{"formula": "Ba4CeZr3O12", "sg": "Im-3m", "case": "(321) surface", "xc": "ML-r2SCAN meta-GGA", "surface energy [J/m2]": 1.23}
{"formula": "TlGeSbTe₃", "sg": "P3m1", "case": "(101̄3)-oriented surface", "xc": "ML-r2SCAN+rVV10", "surface energy [J/m2]": 0.37}
{"formula": "PbTiO₃", "sg": "P6₃/mmc", "case": "(112̄1)-oriented surface", "xc": "ML-r2SCAN+rVV10", "surface energy [J/m2]": 1.02}
{"formula": "Ru2Zn2B", "sg": "Cmcm", "case": "(021) surface", "xc": "ML-r2SCAN meta-GGA", "surface energy [J/m2]": 1.82}